Calculated results with some random noise added

4H-SiC, P–Cl defect pair (P$_\text{Si}$–Cl$_\text{C}$)
functional: approximate hybrid DFT (HSE06)
ε(0/−) − E$_{v}$: 3.23 eV

ordered Hf$_{0.5}$Zr$_{0.5}$O$_{2}$ (space group Pc), N–F defect pair (N$_\text{O}$–F$_\text{O}$), atomically ordered alloy
functional: approximate hybrid DFT (HSE06)
remark: the host may rearrange around F_O–N_O(+6); F_O–N_O(+6) may not be converged
ε(6+/4+) − E$_{v}$: 0.94 eV

hafnium oxide (HfO$_{2}$) (space group Pca2$_{1}$), vacancy–C defect pair (V$_\text{O}$–C$_\text{O}$)
functional: approximate hybrid DFT (HSE06)
remark: the host may rearrange around C_O–v_O(+6); C_O–v_O(+6) may not be converged
ε(6+/3+) − E$_{v}$: 2.27 eV

β-Ga$_{2}$O$_{3}$, Ca–Be defect pair (Ca$_\text{Ga}$–Be$_\text{Ga}$)
functional: approximate hybrid DFT (HSE06)
ε(−/2−) − E$_{v}$: 1.6 eV

α-Al$_{2}$O$_{3}$, Ti–Ca defect pair (Ti$_\text{Al}$–Ca$_\text{Al}$)
functional: approximate hybrid DFT (HSE06)
ε(−/2−) − E$_{v}$: 7.13 eV

h-BN (space group P63/mmc), Si on B's site next to a vacancy of B
functional: approximate hybrid DFT (HSE06)
ε(0/−) − E$_{v}$: 2.77 eV